Estimated by a model fitted to DFT

* α-Al2O3, C at a site normally held by O adjacent to the Be_Al substitutional defect: ML-predicted HSE06 charge-conserving binding energy for Be_Al(-1) + C_O(-1) → Be_Al–C_O(-2) -0.66 eV